Approximate values: calculated results with some random noise added.

In approximate r²SCAN, the upper bound on the migration barrier (in all three dimensions) associated with Cr_i migration in corundum Al2O3 (R-3c, 3+ charge state, unpaired electrons: 3) (remark: 1 of the search's elastic bands or relaxations gave no result, which could hide a lower path) is about 4.1 eV.
Method: approximate HSE06; property: transition level above valence band (0/-1); structure: a complex of manganese incorporated on the gallium sublattice and zinc incorporated on the gallium sublattice in hexagonal GaN; value: 1.1 eV.
For the lowest energy found relative to the nearest pair (charge +2, 4.37 Å apart) of Hf on Al's site next to S on N's site in wurtzite AlN (P63mc), approximate r²SCAN yields -0.29 eV.
Estimated top of the highest hop in which the guest moves for vacancy-assisted diffusion of substitutional iron on scandium sites in bixbyite Sc2O3 (Ia-3, 3- charge state, unpaired electrons: 5) (approximate HSE06): 2.45 eV.
Within approximate HSE06 (Ansatz, on a learned potential's structure, mesh ang: 24), the segregation energy per defect for a Σ11(113) grain boundary in Rh with N in hole 1, in a 2-fold cell comes to -0.54 eV.
System: the Sr3P4 (110) [Fdd2]/CaZrO3 (010) [Pnma] interface; functional: approximate r²SCAN+rVV10 with HSE06 band edges; conduction offset (film less substrate): -1.22 eV.
Within approximate HSE06, the transition level below conduction band (+4/+2) for a complex of carbon incorporated on the oxygen sublattice and germanium incorporated on the zirconium sublattice in m-ZrO2 comes to 2.86 eV.
In this work, the shift of the band offsets (Al0.5Ga0.5As less GaAs) for substitutional Sb on the As site at the Al0.5Ga0.5As/GaAs(001) interface (0.78×10¹⁴ per cm²) at the approximate r²SCAN level is -0.01 eV.
The value we adopt for the approximate r²SCAN top of the highest hop in which the guest moves of vacancy-assisted diffusion of substitutional tin on zirconium sites in rocksalt ZrN (Fm-3m) is 1.29 eV.
The approximate r²SCAN+rVV10 with HSE06 band edges result for the conduction offset (film less substrate) of the Li3NbO4 (100) [I-43m]/BN (100) [F-43m] interface is -3.5 eV.
The approximate r²SCAN+rVV10 with HSE06 band edges data give the valence offset (film less substrate) for P4/nmm SnO(001) on Pnma LaAsTe(100) as -0.69 eV.
System: Si on N's site next to a vacancy of N in beta-Si3N4 (P63/m); functional: approximate PBE0; transition level above valence band (+2/+1): about 1.68 eV.
Using approximate HSE06 with spin–orbit coupling, we find that the electron barrier from the first layer into the second for the In0.6875Al0.3125P0.75Sb0.25/InxAl1−xAs (x = 0.875) heterojunction on In0.75Al0.25As(001) is about -0.79 eV.
The vacancy formation energy for Zn migration by the vacancy mechanism in Ni (Fm-3m, fcc, on Ni's site, paired with a vacancy of Ni), according to approximate r²SCAN, is 1.73 eV.
